# Neural-network predictions

| Formula | Space group | Theory | Predicted band gap [eV] |
|---|---|---|---|
| Na3Sr2Ca4Gd3S12 | P4/mmm | ML-r2SCAN meta-GGA | 2.1 |
| BiCsSTe | P4/nmm, No. 129 | ML-r2SCAN+rVV10 | 1.0 |
| Se3Ta10Te | P4mm, No. 99 | ML-r2SCAN+rVV10 | 0.0 |
| Cl10Cs4Mg3 | I4/mmm, No. 139 | ML-r2SCAN+rVV10 | 5.3 |